Estimates, from a fitted model

# ML-estimated band gap [electron-volts]; ML-estimated Debye temperature Θ_D [kelvin]; ML-estimated formation enthalpy [eV/atom]; ML-estimated bulk modulus [GPa]; ML-estimated thermal conductivity λ [W/(cm K)]
K2NaLuBr6 [Fm-3m], 5.6, 154, -2.08, 17.2, 0.0074
RuSi0.2Ge0.8, 0.18, 392, -0.42, 184, 0.0471
Fe0.95La0.05F2, 5.4, 413, -2.58, 96, 0.0319
Cu$_2$O$_3$, 1.0, 456, -0.48, 123, 0.132
Cs$_2$In$_3$AgSe$_6$, 1.8, 151, -0.87, 22.5, 0.00493
Gd6Ru6NiB2O25, 1.2, 426, -2.42, 172, 0.0249
Cs$_2$PbI$_6$, 1.7, 95.7, -1.05, 10.5, 0.00329
Pd0.25Cu0.75AlO2, 2.8, 592, -2.35, 186, 0.070
Li2CoSn3Se8, 1.0, 202, -0.63, 33.9, 0.0090
Pb$_{0.8}$Sr$_{0.2}$Se, 0.69, 181, -0.83, 51, 0.0095
Ba0.03Sr0.97K2GeO4, 4.8, 340, -2.36, 55, 0.0178
Cs$_5$OTl$_3$, 0.52, 102, -0.56, 15.1, 0.00443
AlSi$_2$H$_6$SeCl$_3$, 4.5, 198, -0.57, 9.4, 0.0150
Sc$_2$S$_{1.26}$Te$_{1.74}$, 0.9, 268, -1.72, 48.4, 0.0250
Y$_2$Co$_{0.32}$Cd$_{0.68}$Se$_4$ [I$\bar{4}$2m], 1.4, 237, -1.65, 62, 0.0130
Cs$_3$InP$_2$O$_8$, 5.1, 277, -2.49, 41.9, 0.0126
Nb0.64Sn0.36S2, 1.0, 259, -0.87, 47.4, 0.0208
Mg2GeMo2O10, 4.2, 424, -2.30, 88, 0.0249
Nb$_2$ScNO$_5$, 2.5, 538, -2.86, 197, 0.0312
TiSbRh, 1.4, 332, -0.88, 139, 0.143
Te$_2$GaSn, 0.59, 191, -0.36, 33.4, 0.0143
BTe2, 1.2, 176, 0.07, 21.2, 0.0450
Ba$_3$La$_3$Cu$_{4.8}$K$_{1.2}$O$_{14}$, 1.6, 381, -2.33, 103, 0.0275
Pr$_2$TeS$_2$, 2.2, 231, -2.21, 58, 0.0187
SrGd$_2$SnS$_6$, 1.6, 280, -1.81, 69, 0.0094
SrTe$_{0.6}$O$_{0.4}$, 3.1, 205, -2.37, 48.2, 0.0221
EuInO$_3$, 3.2, 405, -2.72, 167, 0.067
Hf0.9Ce0.1O2, 4.0, 445, -3.82, 180, 0.0486
SnSe$_{0.03}$Te$_{0.97}$, 0.22, 201, -0.31, 38.1, 0.0274
Cd$_{0.85}$Zn$_{0.15}$Cl$_2$, 5.5, 181, -1.35, 23.3, 0.0119
Ba$_2$As$_2$O$_7$, 4.8, 299, -2.39, 52, 0.0201
SbI$_3$OF$_6$, 2.0, 145, -1.47, 15.0, 0.0087